crystal, space group, method, lowest plasmon [eV]
Mg2RuRh4Ge, P4/mmm, ML-r²SCAN, 18.6